Surrogate-model predictions

| Compound | Method | Remark | Work of separation [J/m²] |
|---|---|---|---|
| Fm-3m VN(100) on Fm-3m Yb(100) | ML-r2SCAN+rVV10 | - | 1.67 |
| Pbcn W2C(010) on P2/c ScTaO4(010) | ML-r2SCAN+rVV10 | this method failed a lab check: work of separation | 2.77 |
| hexagonal Mg(0001) grown on bcc V(110) | ML-r2SCAN+rVV10 | - | 2.59 |
| hexagonal MoN(10-10) grown on cubic TaIr3(100) | ML-r2SCAN+rVV10 | - | 5.45 |